Formula, Method, Remark, Work of separation [J/m²]
Ir(111) in contact with TaB(101), ML-r2SCAN+rVV10, this method failed a lab check, 5.01
Cd(0001) in contact with Si-terminated W₅Si₃(110), ML-r2SCAN+rVV10, this method failed a lab check, 1.32
RuAl(110) in contact with W₂B(101), ML-r2SCAN+rVV10, this method failed a lab check, 4.86
Sr(001) in contact with La₂SiO₅(100), ML-r2SCAN+rVV10, this method failed a lab check, 0.89
Ba(110) in contact with NaTaO₃(010), ML-r2SCAN+rVV10, this method failed a lab check, 1.11
La(111) in contact with LaB₆(111), ML-r2SCAN+rVV10, this method failed a lab check, 2.08
Pt₃Sn(111) in contact with β-silicon nitride-type Si₃N₄(101̄0), ML-r2SCAN+rVV10, this method failed a lab check, 2.35
Cr(110) in contact with LiF(110), ML-r2SCAN+rVV10, this method failed a lab check, 0.75
Ag(111) in contact with Si-terminated V₃Si(111), ML-r2SCAN+rVV10, this method failed a lab check, 2.40
Au(001) in contact with LaPO₄(010), ML-r2SCAN+rVV10, this method failed a lab check, 0.53
Ta(110) in contact with Nb₂C(0001), ML-r2SCAN+rVV10, this method failed a lab check, 5.30
Pb(111) in contact with SrHfO₃(001), ML-r2SCAN+rVV10, this method failed a lab check, 0.59
Al(001) in contact with NaF(001), ML-r2SCAN+rVV10, this method failed a lab check, 0.28
Au(111) in contact with Li₂SiO₃(100), ML-r2SCAN+rVV10, this method failed a lab check, 0.47
Ru(0001) in contact with KTaO₃(110), ML-r2SCAN+rVV10, this method failed a lab check, 1.24
AgMg(110) in contact with corundum-type Ga₂O₃(112̄0), ML-r2SCAN+rVV10, this method failed a lab check, 1.72